Machine-learning estimates, not calculations

When Mg on C's site next to Sc on Si's site in 4H-SiC is calculated with estimated HSE06, the binding energy for Mg_C(+3) + Sc_Si(0) → Mg_C–Sc_Si(+3) is 1.97 eV. When an aluminum interstitial beside manganese on the aluminum site in sapphire (Al2O3) is calculated with ML-estimated HSE06, the energy lowering upon pairing, Mn_Al(0) + Al_i(+3) → Mn_Al–Al_i(+3) is 0.86 eV.